formula  space group  method  remark  estimated band gap [eV]
Ca6AlN5  P63/mcm  ML-DFT-r2SCAN  -  1.02
WOsSbZn  F-43m, no. 216  ML-DFT-r2SCAN  -  0.00
ScAs3S6  P-6, no. 174  ML-r2SCAN+rVV10  -  1.17
Bi3S2  R-3m, no. 166  ML-r2SCAN+rVV10  -  0.00
Ta24BeBa5O66  P3, no. 143  ML-r2SCANh  -  4.55
Au4Rh7Pt3MoLa  Pmm2, no. 25  ML-DFT-r2SCAN  -  0.00
TiPrKS4  P21/m, no. 11  ML-r2SCAN+rVV10  4f levels left out  2.24
Ti4Os4Ba  P42/n, no. 86  ML-BEEF-vdW  -  0.00
NbLi2KSi4O12  C2, no. 5  ML-DFT-r2SCAN  -  4.50
Zn3TiSbP2  P-6, no. 174  ML-r2SCAN+rVV10  -  0.00
CoPdN  P4/mmm  ML-DFT-r2SCAN  -  0.00
TaScB4  I-4m2, no. 119  ML-DFT-r2SCAN  -  0.00
Mn13Fe11O32  P-1  ML-r2SCAN+U  -  0.59
Nd5Os2Pd2O16  C2/m  ML-DFT-r2SCAN  4f levels left out  0.34
Pa7K7Ge2Se10S14  P-1, no. 2  ML-r2SCAN+rVV10  -  0.96
SnPd6Y  P4/mmm, no. 123  ML-DFT-r2SCAN  -  0.00